ML-r2SCAN gives Gd2 O18 Sb3 Ta3 (P1) a m_h of 7.1 m_0.
ML-r2SCAN+rVV10 gives C4H11ClSi (P1) a m_h of 8.6 m_0.
ML-r2SCAN, averaged at 300 K, over all directions predicts that Hg1 Li1 P1 Se4 (I-4) has an average hole effective mass of 1.05 m_0.
ML-r2SCAN gives Bi1 Ga1 Rh2 S6 (P2_1/m) a m_h of 1.22 m_0.
ML-r2SCAN+rVV10 gives TbSb3Te6 (P21/m) a m_h of 0.66 m_0.
ML-r2SCAN predicts that Ta2Te4O13 (F-43m) has a m_h of 6.4 m_0.
ML-r2SCAN+rVV10 predicts that Ge4H15C4N5O8 (P-1) has a m_h of 10.2 m_0.
ML-r2SCAN+rVV10 predicts that ordered Mg0.5Hg0.5F2 (C2) has a m_h of 4.4 m_0.
ML-r2SCAN, averaged at 300 K, over all directions predicts that Hf2SiO6 (P2/c) has an average hole effective mass of 3.5 m_0.
ML-r2SCAN gives Cs1 F6 N1 (R-3m) a m_h of 7.3 m_0.
ML-r2SCAN, averaged at 300 K, over all directions predicts that Mg1 N2 Th1 (P3m1) has an average hole effective mass of 1.28 m_0.
ML-r2SCAN gives RbGd(SO4)2·H2O (P21/c) a m_h of 22.8 m_0.